(11-20) rhombohedral MnHgSeS surface [R3m] by ML-RPBE => N adsorption energy (RPBE) 1.88 eV
GdIn6Ge2 [P4/mmm], (112) surface by ML-r2SCAN meta-GGA => DFT-r2SCAN NH3 adsorption energy -0.83 eV
(0001) trigonal Bi4FTe7 surface [P-3m1] by ML-r2SCAN meta-GGA => r²SCAN adsorption energy of H 0.11 eV
TlGaS [P31m], (10-12) surface by an ML model of the study of adsorption in HSE06+D4 (starting from r²SCAN's structures) => HSE06+D4 adsorption energy of sulfur -0.55 eV